Estimates, from a fitted model

# ML-estimated Debye θ [K]; ML-estimated enthalpy of formation [eV per atom]; ML-estimated Young's modulus [gigapascals]; ML-estimated melting temperature [K]; ML-estimated thermal conductivity [W/(m K)]
Nd0.97Pr0.03 is 160 -0.05 40.8 1232 10.0
LaOs2O6 is 337 -1.9 134 1689 5.3
DyFe1.63Mn0.37 is 277 -0.11 109 1364 5.3
CeOSi2 is 371 -1.8 137 1850 5.7
Ru6.72Rh0.28B3 is 454 -0.15 302 1905 14.2
Ge0.6Sn0.4 is 278 0.02 82 761 8.9
Tl3VO4 (thallium(I) orthovanadate) is 156 -1.6 27.0 931 0.96
HoMgAl (#189) is 354 -0.36 103 1317 5.1
Sc4PtCd is 276 -0.67 103 1522 2.10
CdAgAs is 197 -0.08 65 979 1.19
La7Cu3 is 160 -0.12 32.5 857 3.99
Mn4Bi3 is 165 -0.04 50 1007 2.43
Hf3.72Ta2Si0.28 is 196 -0.18 141 2101 9.5
PrVRh is 201 -0.41 72 1321 5.0
DyCu4P2 is 329 -0.58 145 1449 16.9
Cd(SbS2)2 is 189 -0.41 34.4 852 0.99
Ta3In is 208 -0.03 151 2138 12.2
Cr0.62Ru0.38 is 456 0.04 251 1861 14.6
Al2Cu3Ge6O18 is 458 -2.0 121 1599 4.61
Yb3Co4Ge4 is 289 -0.58 137 1498 11.7
CrSeF is 297 -1.7 68 1285 5.5
Ti4Te2O is 281 -1.3 105 1749 1.89
ScGe6Co6 is 494 -0.36 253 1412 17.5
TiIr2B2 is 335 -0.68 297 2036 11.0
LuCo is 276 -0.27 124 1609 36.6
CdGaAgS3 is 233 -0.68 54 1257 0.95
SrZrSiO5 is 503 -3.5 156 2030 2.85
GdCo0.05Pt0.95 is 194 -1.1 93 1888 13.0
ReAl5 is 457 -0.25 193 1481 18.1
Si2Ir is 307 -0.50 131 1769 44.0
NiGeTe is 286 -0.28 118 1109 9.1
Ca2AlIr2 is 258 -0.61 111 1526 21.0